Estimated by a model fitted to DFT

| formula | system | functional | kinetic barrier to long-range diffusion [eV] |
|---|---|---|---|
| 3C-SiC | Ta_C–V_C complex with charge +1 | surrogate r2SCAN | 6.2 |